ML estimates for possibly hypothetical materials (not first-principles results).

Q: What does ML-r2SCAN meta-GGA give for the (101) surface of MnGdCsO₃ (Pmna, No. 53)?
A: The specific surface energy is 0.54 J m⁻².

Task: estimate the ML-HSE06 + SOC result for In₀.₀₆₂₅Al₀.₂₅Ga₀.₆₈₇₅N/Mg₀.₃₇₅Zn₀.₆₂₅O (substrate: GaN(101̄0)) (remark: this method failed a lab check).
Answer: E_v(In₀.₀₆₂₅Al₀.₂₅Ga₀.₆₈₇₅N) - E_v(Mg₀.₃₇₅Zn₀.₆₂₅O) 0.19 eV

Task: estimate the ML-r2SCANh result for Ga₂₄In₇SiAs₃₂ (P4̄3m, No. 215).
Answer: formation energy per atom -0.42 eV atom⁻¹

Task: estimate the ML-r2SCAN meta-GGA result for the (010) surface of K₃As₄OI₂Cl₄F₇ (P1, No. 1).
Answer: specific surface energy 0.08 J m⁻²

Task: estimate the ML-r2SCAN with HSE06's shift result for a-GeTeSe (atomic ratio Ge:Te:Se = 3:60:37) (remark: a learned potential made the glass; this method failed a lab check).
Answer: estimated E_Tauc 0.64 eV

Q: What does ML-r2SCAN meta-GGA give for CuMgSrAs₂ (I4̄m2, No. 119)?
A: The formation energy per atom is -0.78 eV atom⁻¹.

Task: estimate the ML-HSE06 hybrid DFT result for SnOS (C2/c, No. 15).
Answer: estimated E_g 1.99 eV

Task: estimate the ML-r2SCAN+U, with HSE06's ε∞ result for Te₁₆SeO₄₇ (C2, No. 5).
Answer: ε(0) 12.2

Q: What does ML-r2SCAN meta-GGA give for MgNb40In7 (Cmmm)?
A: The compression modulus is 154 GPa.

Q: What does ML-r2SCAN with hybrid band edges give for amorphous AlLuO3 on GaSb (remark: a learned potential made the glass; this method failed a lab check)?
A: The ΔE_c (barrier for electrons) is 2.39 eV.

Q: What does ML-r2SCAN meta-GGA give for a BaV gate on a-HfO₂, with 2 O/nm² at the interface (remark: a learned potential made the glass; this method failed a lab check)?
A: The effective work function is 3.26 eV.

Q: What does ML-r2SCAN+rVV10 give for a-Al₁₇.₂La₁₁.₈Hf₉.₂O₆₁.₈ (remark: a learned potential made the glass)?
A: The Young's modulus is 112 GPa.

Q: What does ML-r2SCAN with HSE06's shift give for a-Sr₄₂.₂Zr₅.₂O₅₂.₆ (remark: a learned potential made the glass; this method failed a lab check)?
A: The estimated E_Tauc is 4.02 eV.

Task: estimate the ML-r2SCAN+rVV10 with HSE06 band edges result for Pnma CaSc2O4(100) on P4/nmm LaOF(100), fit 2.
Answer: E_v(CaSc₂O₄) - E_v(LaOF) 0.41 eV

Task: estimate the ML-r2SCAN meta-GGA result for Mn2Cu2GaF12 (P-1) (remark: without LO-TO splitting).
Answer: highest-frequency Γ mode without LO–TO splitting 575 cm⁻¹

Task: estimate the ML-r2SCAN+rVV10 result for the Al₃Sc(111)–baddeleyite-structured HfO₂(001) interface (remark: this method failed a lab check).
Answer: work of separation 1.46 J m⁻²